Estimated by a model fitted to DFT

estimated r2SCAN+rVV10 predicts that I-4 Ti3Ge(101) on Fm-3m PtSn2(110) has a work of separation of 2.4 J/m².

estimated r2SCAN+rVV10 predicts that the I4/mcm Hf2Si (001)/P63/mmc InGaO3 (10-12) interface (remark: this method failed a lab check: work of separation) has a work of separation of 4.43 J/m².

estimated r2SCAN+rVV10 gives the P4/mmm CuAu (110)/F-43m InSb (110) interface (remark: this method failed a lab check: work of separation) a work of separation of 1.35 J/m².

estimated r2SCAN+rVV10 gives I4/mcm W2B(211) on P4/nmm LaOCl(001) (remark: this method failed a lab check: work of separation) a work of separation of 0.71 J/m².

estimated r2SCAN+rVV10 gives the I41/a BaWO4 (001)/P4/nmm AgLaOS (001) interface a work of separation of 0.7 J/m².

estimated r2SCAN+rVV10 predicts that the R-3m Bi (01-12)/P63mc MgTe (10-10) interface (remark: this method failed a lab check: work of separation) has a work of separation of 0.36 J/m².

estimated r2SCAN+rVV10 predicts that Cmcm BaPd(010) on Pbam Ti9Se2(100) has a work of separation of 1.8 J/m².

estimated r2SCAN+rVV10 gives the I4/mmm TiGa3 (112)/I4/mmm NbGa3 (001) interface a work of separation of 3.14 J/m².

estimated r2SCAN+rVV10 gives the Fm-3m TiC (100)/R3c LiNbO3 (11-20) interface (remark: this method failed a lab check: work of separation) a work of separation of 1.56 J/m².

estimated r2SCAN+rVV10 predicts that the interface between TiAl (101) and Si-terminated RuSi (111) (remark: this method has passed no lab check, and failed one on pairs that react) has a work of separation of 3.29 J/m².

estimated r2SCAN+rVV10 predicts that the interface between Al (001) and MgTiO3 (10−14) (remark: this method failed a lab check: a work of adhesion's change between two substrates) has a work of separation of 1 J/m².

estimated r2SCAN+rVV10 gives the Fd-3m LaPt2 (110)/Pnma SrNbO3 (100) interface a work of separation of 2.39 J/m².

estimated r2SCAN+rVV10 predicts that the Pa-3 CuS2 (100)/P21/c NdS2 (010) interface (remark: this method failed a lab check: work of separation) has a work of separation of 0.76 J/m².

estimated r2SCAN+rVV10 gives the I4/mcm Fe2B (001)/I-42m NiSi3P4 (102) interface (remark: this method failed a lab check: work of separation) a work of separation of 3.05 J/m².

estimated r2SCAN+rVV10 gives C2/m CuAl(11-2) on Pm-3n V3Sn(110) a work of separation of 4.44 J/m².

estimated r2SCAN+rVV10 predicts that the P63/mmc La (0001)/P63/mmc Be (0001) interface has a work of separation of 2.79 J/m².

estimated r2SCAN+rVV10 gives the P-4m2 InGaP2 (112) [zincblende (110)]/Fm-3m Tl2PtCl6 (110) interface a work of separation of 0.38 J/m².

estimated r2SCAN+rVV10 gives the P-6m2 WC (10-11)/Fd-3m LaMg2 (111) interface a work of separation of 2.99 J/m².

estimated r2SCAN+rVV10 predicts that the P21/m MoTe2 (001)/Pm-3m NbO (100) interface has a work of separation of 1.54 J/m².

estimated r2SCAN+rVV10 gives the Im-3m Nb (110)/Pm-3m Ni3Si (111) interface a work of separation of 4.56 J/m².

estimated r2SCAN+rVV10 gives the P6/mmm YSi2 (11-20)/Pm-3m CoAl (100) interface a work of separation of 4.87 J/m².

estimated r2SCAN+rVV10 predicts that the R-3m Bi4Se3 (0001)/Cmcm BaPdS2 (110) interface (remark: this method failed a lab check: work of separation) has a work of separation of 0.37 J/m².

estimated r2SCAN+rVV10 gives the F-43m ZnTe (100)/Fdd2 Sr3As4 (110) interface a work of separation of 0.7 J/m².

estimated r2SCAN+rVV10 gives Pnnm CrB4(100) on R-3m Ba3P2O8(01-15) (remark: this method failed a lab check: work of separation) a work of separation of 1.86 J/m².

estimated r2SCAN+rVV10 predicts that I-4 Ni3P(110) on P6/mmm YGa2(0001) has a work of separation of 3.05 J/m².

estimated r2SCAN+rVV10 gives the Fm-3m NiSi2 (111)/Immm CsS (010) interface (remark: this method failed a lab check: work of separation) a work of separation of 0.66 J/m².

estimated r2SCAN+rVV10 gives the Cmc21 WP2 (021)/Fd-3m TiW (111) [bcc (111)] interface a work of separation of 5.11 J/m².

estimated r2SCAN+rVV10 gives Fm-3m SnF3(110) on P4mm BaTiO3(210) a work of separation of 1.16 J/m².

estimated r2SCAN+rVV10 gives the P42/nmc Nb4O5 (201)/Pnma SrY2O4 (100) interface (remark: this method failed a lab check: work of separation) a work of separation of 0.88 J/m².

estimated r2SCAN+rVV10 gives Ir(111) on LiYF4(101) (scheelite structure) (remark: this method failed a lab check: a work of adhesion's change between two substrates) a work of separation of 0.56 J/m².

estimated r2SCAN+rVV10 gives P-3m1 CaZn2P2(0001) on P-3m1 Pr2O2S(0001) a work of separation of 1.5 J/m².

estimated r2SCAN+rVV10 predicts that the P213 RuSi (110)/P213 OsSi (110) interface has a work of separation of 5.67 J/m².